# Learned estimates of DFT results for known or invented materials (not simulated directly)

With ML-HSE, we obtain for Al on Ge's site in RbGe3P3 [Pmc21] (remark: further charges may be stable) a (0/-1) defect level above the top of the valence band of 0.45 eV.
Calculations on a Tb dopant on an Ag site in ordered AgAsTe1.5S0.5 [C2] with ML-r²SCAN+rVV10 with HSE06 band edges (remark: further charges may be stable; 4f levels left out) yield a (+1/0) defect level above the top of the valence band of 0.58 eV.
With ML-HSE, we obtain for the (110) surface of Ca4Sb2O [I4/mmm] (from the bulk band edges) an ionization potential of 2.71 eV.
With ML-r²SCAN+rVV10 with HSE06 band edges, we obtain for hexagonal Si3N4(10-10)/c-BN(110) a valence band offset of the film with respect to the substrate of 0.32 eV.
With ML-r²SCAN, we obtain for Co2IrPt [P4mm] a predicted band gap Eg of 0.00 eV.
With ML-r²SCAN+rVV10, we obtain for single-layer WSSe (S side down)/HfSiS a work of adhesion W_adh for rigid separation of 0.29 J m-2.
With ML-r²SCAN, we obtain for V2CH [P3m1] an enthalpy of formation of -0.51 eV atom⁻¹.
With ML-r²SCAN+rVV10, we obtain for As2Ba [Pnma] a predicted band gap Eg of 0.05 eV.
With ML-r²SCAN+U, we obtain for a neutral missing O atom in Cd(OH)2 (cadmium(II) hydroxide) [Cm] (in the oxygen-rich limit) an E_form of 2.93 eV.
Calculations on the (111) surface of ZrO(C2O4) [P4/nmm] (from the bulk band edges) with ML-r²SCAN yield an ionization potential of 7.28 eV.
Calculations on amorphous Ge19Si6Se75 with an ML model of a learned potential yield a mass density (ρ) of 3.75 g/cm³.
Calculations on CaMgO4V2 [R-3] with ML-r²SCAN yield an average linear thermal expansion coefficient at 300 K of 9.5 ppm/K.
Calculations on BeGe2P2 [P-4m2] with ML-r²SCAN+rVV10 and PBEsol+U yield a static k value of 13.0.
With ML-r²SCAN+rVV10 with HSE06 band edges, we obtain for a Co dopant on a Zr site in ordered Hf0.75Zr0.25S2 [R-3m] (in the growth limit that most favours this defect) (remark: further charges may be stable) a defect formation energy E^f for a mid-gap Fermi level of 1.67 eV.
With ML-HSE06 + SOC, we obtain for the In0.5Ga0.5As/AlAs0.125P0.875 interface, strained to Ge (110) (remark: this method failed a lab check) a conduction band offset of the second layer with respect to the first layer of 0.14 eV.
With ML-r²SCAN, we obtain for Mg3O14P4Sr [P21/c] (remark: without LO-TO splitting) a highest Γ-point phonon frequency of 1230 cm⁻¹.